# ML-estimated bandgap of Tl2W(GeSe3)2: 1.3 eV
# ML-estimated melting point T_m of Zn8Ga intermetallic (space group #139): 680 K
# ML-estimated ΔH_f of molybdenum tantalum selenide (Mo0.18Ta0.82Se2): -0.8 eV/atom
# ML-estimated ΔH_f of niobium hafnium boride (Nb0.95Hf0.05B2): -0.74 eV/atom
# ML-estimated Debye temperature θ_D of WSe3 (tungsten triselenide): 220 K
# ML-estimated mean atomic volume of EuPd2Sb0.1As1.9: 19.11 Å³
# ML-estimated relative permittivity of AgInS6Pt2: 16
# ML-estimated ΔH_f of Cs2Mo3SO13: -2.0 eV/atom